A fitted model's guesses for possibly hypothetical materials (not calculations).

amorphous Ti58Te27Ga15 oxide was studied in ML-r²SCAN with HSE06's shift (remark: a learned potential made the glass; this method failed a lab check), where its predicted Tauc band gap equals 3.8 eV. amorphous Zn28Si72 was studied in ML-r²SCAN with HSE06's shift (remark: a learned potential made the glass; this method failed a lab check), where its predicted Tauc band gap equals 1.3 eV. amorphous Zr0.68P0.32O2.16 was studied in ML-r²SCAN with HSE06's shift (remark: a learned potential made the glass; this method failed a lab check), where its predicted Tauc band gap equals 5.4 eV. amorphous Ag17In14Se69 was studied in ML-r²SCAN with HSE06's shift (remark: a learned potential made the glass; this method failed a lab check), where its predicted Tauc band gap equals 0.8 eV. Within ML-r²SCAN with HSE06's shift, amorphous S83Ta17 (remark: a learned potential made the glass; this method failed a lab check) is found to have a predicted Tauc band gap of 1.9 eV. amorphous Ge23S28Se17Te32 was studied in ML-r²SCAN with HSE06's shift (remark: a learned potential made the glass; this method failed a lab check), where its predicted Tauc band gap equals 1.1 eV. amorphous Bi0.49Si0.3La0.21O1.65 was studied in ML-r²SCAN with HSE06's shift (remark: a learned potential made the glass; this method failed a lab check), where its predicted Tauc band gap equals 3.7 eV. Within ML-r²SCAN with HSE06's shift, amorphous Si0.56Te0.44OxNy (N/(N+O) = 0.44) (remark: a learned potential made the glass; this method failed a lab check) is found to have a predicted Tauc band gap of 2.9 eV. Within ML-r²SCAN with HSE06's shift, amorphous As48Sb5Te47 (remark: a learned potential made the glass; this method failed a lab check) is found to have a predicted Tauc band gap of 0.7 eV. Within ML-r²SCAN with HSE06's shift, amorphous Ge9S31Sb21Te39 (remark: a learned potential made the glass; this method failed a lab check) is found to have a predicted Tauc band gap of 0.9 eV. amorphous Si81K19 oxide was studied in ML-r²SCAN with HSE06's shift (remark: a learned potential made the glass; this method failed a lab check), where its predicted Tauc band gap equals 6.7 eV. Within ML-r²SCAN with HSE06's shift, amorphous C52Te25Se23 (remark: a learned potential made the glass; this method failed a lab check) is found to have a predicted Tauc band gap of 1.7 eV.